Surrogate-model predictions

Crystal & Method & Remark & Interfacial work of separation [J/m²] \\
\hline
P63mc InN(10-10) on Immm CsS(011) & ML-predicted r2SCAN+rVV10 & - & 0.8 \\
film of hexagonal carbon (0001) on vanadium monoboride (111) & ML-predicted r2SCAN+rVV10 & - & 0.3 \\
Fm-3m PbS(100) on P42/mnm ZnF2(100) & ML-predicted r2SCAN+rVV10 & - & 0.4 \\
film of NbIr$_{3}$ (110) on potassium telluride (111) & ML-predicted r2SCAN+rVV10 & this method failed a lab check: work of separation & 1.4 \\
film of cubic carbon (110) on germanium (110) & ML-predicted r2SCAN+rVV10 & - & 3.7 \\
lanthanum scandate (010) (orthorhombic perovskite structure) covered by calcium (001) & ML-predicted r2SCAN+rVV10 & this method failed a lab check: a work of adhesion's change between two substrates & 1.7 \\
P63/mcm Zr5Al3C(10-10) on Pm-3m LaMg(110) & ML-predicted r2SCAN+rVV10 & - & 2.3 \\
film of hexagonal cadmium selenide (11$\bar{2}$0) on magnesium silicon nitride (010) & ML-predicted r2SCAN+rVV10 & - & 0.9 \\
film of YNi$_{2}$ (111) on molybdenum disilicide (110) & ML-predicted r2SCAN+rVV10 & - & 3.3 \\
film of VRh$_{3}$ (100) on barium oxide (100) & ML-predicted r2SCAN+rVV10 & this method failed a lab check: work of separation & 2.1 \\
Fm-3m Ag(111) on Pm-3m ScAl3(111) & ML-predicted r2SCAN+rVV10 & - & 2.4 \\
film of calcium fluoride (110) on silicon (111) & ML-predicted r2SCAN+rVV10 & - & 0.7 \\
P6/mmm AlB2(10-11) on Fm-3m Pt(110) & ML-predicted r2SCAN+rVV10 & - & 4.6 \\
film of tantalum hemicarbide (0001) on molybdenum monocarbide (11$\bar{2}$0) & ML-predicted r2SCAN+rVV10 & - & 5.3 \\
Fm-3m Co(111) on Fmmm Cs2P3(111) & ML-predicted r2SCAN+rVV10 & this method failed a lab check: work of separation & 1.4 \\
film of Li$_{2}$AgSb (100) on magnesium oxide (100) & ML-predicted r2SCAN+rVV10 & - & 0.7 \\
film of chromium (110) on Th$_{2}$N$_{2}$Te (103) & ML-predicted r2SCAN+rVV10 & this method failed a lab check: work of separation & 1.9 \\
Fm-3m Pd(110) on I4/mmm Na4OI2(001) & ML-predicted r2SCAN+rVV10 & this method failed a lab check: work of separation & 0.9 \\
Cmcm ZrTe5(021) on Fm-3m KBr(110) & ML-predicted r2SCAN+rVV10 & this method failed a lab check: work of separation & 0.2 \\
film of MgAu (100) on lutetium oxide (100) & ML-predicted r2SCAN+rVV10 & this method failed a lab check: work of separation & 1.3 \\
film of Co$_{2}$Al$_{9}$ (001) on Ti$_{8}$C$_{5}$ (01$\bar{1}$2) & ML-predicted r2SCAN+rVV10 & - & 3.2 \\
Fm-3m Co2MnAl(110) on I4mm BaSrTi2O6(110) [perovskite (100)] & ML-predicted r2SCAN+rVV10 & this method failed a lab check: work of separation & 2.2 \\
film of molybdenum disilicide (001) on Y$_{2}$BiO$_{2}$ (103) & ML-predicted r2SCAN+rVV10 & - & 1.6 \\
film of thulium (10$\bar{1}$1) on PdCu$_{3}$ (110) & ML-predicted r2SCAN+rVV10 & - & 3.7 \\